Estimates, from a fitted model

For each compound: ML-estimated thermal conductivity [W/(m K)]; ML-estimated θ_D [K]; ML-estimated Young modulus [gigapascals]; ML-estimated volume per atom [Å³]; ML-estimated melting point [kelvins]
YBrO, 3.88 261 66 20.2 1700
BaGa2SiSe6, 0.65 220 53 26.1 1200
S0.9Te0.1, 1.32 179 18.9 25.9 440
NbCoSi, 10.8 557 331 13.44 2100
B2WO6, 8.4 400 90 11.64 1100
HgSbS, 1.16 141 32.8 25.7 710
TmGaO3, 7.3 486 226 11.73 2100
As0.5KP0.5, 1.12 216 25.5 29.6 880